# Surrogate-model predictions for materials that may not exist

Calculations on a film of orthorhombic Ru5Si3 (010) on cubic SrTiO3 (100) with ML-r²SCAN+rVV10 with HSE06 band edges (remark: this method failed a lab check) yield an electron Schottky barrier of 0.42 eV.
Calculations on a film of cubic ScPt3 (100) on orthorhombic Ca2GeO4 (100) with ML-r²SCAN+rVV10 with HSE06 band edges (remark: this method failed a lab check) yield an electron Schottky barrier of 1.04 eV.
With ML-r²SCAN+rVV10 with HSE06 band edges, we obtain for a film of cubic Cu (100) on tetragonal ZnAl2Se4 (100) (remark: this method failed a lab check) an electron Schottky barrier of 1.69 eV.
Calculations on a film of cubic Ag (110) on tetragonal Ca4P2O (001) with ML-r²SCAN+rVV10 with HSE06 band edges (remark: this method failed a lab check) yield an electron Schottky barrier of 0.60 eV.
With ML-r²SCAN+rVV10 with HSE06 band edges, we obtain for Fm-3m Pd(111) on I4/mmm Th2N2Te(103) (remark: this method failed a lab check) an electron Schottky barrier of 1.46 eV.
With ML-r²SCAN+rVV10 with HSE06 band edges, we obtain for a film of cubic Cu (100) on monoclinic LaVO4 (011) (remark: this method failed a lab check) an electron Schottky barrier of 0.82 eV.
With ML-r²SCAN+rVV10 with HSE06 band edges, we obtain for a film of orthorhombic Cr3C2 (001) on orthorhombic Sr2Ta2O7 (010) (remark: this method failed a lab check) an electron Schottky barrier of 0.00 eV.
Calculations on a film of rhombohedral PtCoO2 (0001) on hexagonal YInO3 (11-20) with ML-r²SCAN+rVV10 with HSE06 band edges (remark: this method failed a lab check) yield an electron Schottky barrier of 0.76 eV.
Calculations on a film of cubic TiC (100) on orthorhombic AlGaN2 (010) [wurtzite (10-10)] with ML-r²SCAN+rVV10 with HSE06 band edges (remark: this method failed a lab check) yield an electron Schottky barrier of 2.11 eV.
Calculations on a film of cubic HfN (100) on cubic ZnTe (100) with ML-r²SCAN+rVV10 with HSE06 band edges (remark: this method failed a lab check) yield an electron Schottky barrier of 0.67 eV.
With ML-r²SCAN+rVV10 with HSE06 band edges, we obtain for I4/mcm CuAl2(110) on R-3c Al2O3(0001) (remark: this method failed a lab check) an electron Schottky barrier of 3.79 eV.
Calculations on a film of cubic CoSi (110) on cubic CdSe (111)A, fit 3 with ML-r²SCAN+rVV10 with HSE06 band edges (remark: this method failed a lab check) yield an electron Schottky barrier of 0.14 eV.
Calculations on a film of hexagonal Re (10-10) on monoclinic Ga2O3 (100) with ML-r²SCAN+rVV10 with HSE06 band edges (remark: this method failed a lab check) yield an electron Schottky barrier of 0.21 eV.
Calculations on P-3m1 Sc2C(0001) on P4mm PbTiO3(100) with ML-r²SCAN+rVV10 with HSE06 band edges (remark: this method failed a lab check) yield an electron Schottky barrier of 0.15 eV.
Calculations on Fddd TiGe2(111) on C2/m Ga2O3(100) with ML-r²SCAN+rVV10 with HSE06 band edges (remark: this method failed a lab check) yield an electron Schottky barrier of 0.55 eV.
With ML-r²SCAN+rVV10 with HSE06 band edges, we obtain for a film of cubic Ag (110) on Ag2ZnSiTe4 (103) [I-42m] (remark: this method failed a lab check) an electron Schottky barrier of 0.54 eV.
With ML-r²SCAN+rVV10 with HSE06 band edges, we obtain for Fm-3m NdTe(100) on Fd-3m Mg2GeO4(110) (remark: this method failed a lab check; 4f levels left out) an electron Schottky barrier of 1.07 eV.
With ML-r²SCAN+rVV10 with HSE06 band edges, we obtain for Fd-3m NdMg2(100) on Fm-3m LiCl(100) (remark: this method failed a lab check; 4f levels left out) an electron Schottky barrier of 2.71 eV.
With ML-r²SCAN+rVV10 with HSE06 band edges, we obtain for a film of rhombohedral Sb (0001) on rhombohedral GeTe (11-20) (remark: this method failed a lab check) an electron Schottky barrier of 0.42 eV.
With ML-r²SCAN+rVV10 with HSE06 band edges, we obtain for a film of cubic RhSi (110) on orthorhombic Bi2S3 (100) (remark: this method failed a lab check) an electron Schottky barrier of -0.06 eV.
Calculations on a film of rhombohedral PdCoO2 (01-15) on hexagonal AlN (11-20), fit 4 with ML-r²SCAN+rVV10 with HSE06 band edges (remark: this method failed a lab check) yield an electron Schottky barrier of 3.48 eV.
Calculations on a film of hexagonal C (0001) on orthorhombic CaTiO3 (010) with ML-r²SCAN+rVV10 with HSE06 band edges (remark: this method failed a lab check) yield an electron Schottky barrier of 1.42 eV.
Calculations on a film of hexagonal Os (10-10) on rhombohedral Bi2GeTe4 (0001), fit 2 with ML-r²SCAN+rVV10 with HSE06 band edges (remark: this method failed a lab check) yield an electron Schottky barrier of -0.27 eV.
Calculations on a film of tetragonal ZrS (001) on rhombohedral MgPSe3 (0001) with ML-r²SCAN+rVV10 with HSE06 band edges (remark: this method failed a lab check) yield an electron Schottky barrier of 0.47 eV.